PtNi<sub>2</sub>TeO<sub>6</sub> [P1] by ML-r²SCAN+U -> predicted dE_g/d ln V -1.9 eV
Ta2Nb4Hg2ClF36 [P-1] by ML-r²SCAN+rVV10 -> predicted dE_g/d ln V 0.2 eV
GaAlSe<sub>2</sub>S [P-3m1] by ML-r²SCAN+rVV10 -> predicted dE_g/d ln V 1.0 eV
BaZr(PO<sub>4</sub>)<sub>2</sub> [C2/m] by ML-r²SCAN -> predicted dE_g/d ln V -1.3 eV
CaNiTeO<sub>6</sub> [P6<sub>3</sub>] by ML-r²SCAN+U -> predicted dE_g/d ln V -0.8 eV
AgGa<sub>2</sub>SbTe<sub>2</sub> [Cmc2<sub>1</sub>] by ML-r²SCAN+rVV10 -> predicted dE_g/d ln V -3.3 eV
Ca2GaSbSe5 [Cmc21] by ML-r²SCAN+rVV10 -> predicted dE_g/d ln V 1.1 eV
Mn2CrTi2O8 [P1] by ML-r²SCAN+U -> predicted dE_g/d ln V 2.9 eV
YInO3 [R-3] by ML-r²SCAN+U -> predicted dE_g/d ln V -5.6 eV
Sn<sub>3</sub>SiO<sub>5</sub> [P2<sub>1</sub>] by ML-r²SCAN -> predicted dE_g/d ln V 3.1 eV
EuMgGa4Bi3O13 [P1] by ML-r²SCAN+U -> predicted dE_g/d ln V -0.5 eV
Ge<sub>4</sub>H<sub>6</sub>I<sub>2</sub>O<sub>6</sub> [P-1] by ML-r²SCAN+rVV10 -> predicted dE_g/d ln V 1.2 eV
CaAu2SnS4 [I222] by ML-r²SCAN+rVV10 -> predicted dE_g/d ln V 5.2 eV
MgCa<sub>3</sub>O<sub>4</sub> [P-43m] by ML-r²SCAN -> predicted dE_g/d ln V -3.2 eV
Ba2Fe5Se4O20 [I-4m2] by ML-r²SCAN+U -> predicted dE_g/d ln V 0.5 eV
Na<sub>2</sub>Mg<sub>2</sub>CoH<sub>8</sub> [Pbam] by ML-r²SCAN -> predicted dE_g/d ln V 0.2 eV
C<sub>13</sub>H<sub>7</sub>MnInO<sub>5</sub> [P-1] by ML-r²SCAN+rVV10 -> predicted dE_g/d ln V 2.4 eV
Cu<sub>2</sub>CrO<sub>2</sub>(VO<sub>4</sub>) [C2/m] by ML-r²SCAN+U -> predicted dE_g/d ln V 0.9 eV
Ba<sub>3</sub>Sr<sub>3</sub>Y<sub>2</sub>Sb<sub>6</sub> [Cc] by ML-r²SCAN+rVV10 -> predicted dE_g/d ln V 2.1 eV
C<sub>30</sub>H<sub>30</sub>N<sub>2</sub>O<sub>16</sub>Ac<sub>2</sub> [P-1] by ML-r²SCAN+rVV10 -> predicted dE_g/d ln V 1.2 eV
La<sub>2</sub>NiGeO<sub>6</sub> [C2/m] by ML-r²SCAN+U -> predicted dE_g/d ln V -0.7 eV
Na<sub>2</sub>Mg(OH)<sub>4</sub> [P2<sub>1</sub>/c] by ML-r²SCAN -> predicted dE_g/d ln V -4.0 eV
BaAgBiS3 [P21/m] by ML-r²SCAN+rVV10 -> predicted dE_g/d ln V -2.5 eV
AgBiF<sub>4</sub> [R-3m] by ML-r²SCAN -> predicted dE_g/d ln V 0.4 eV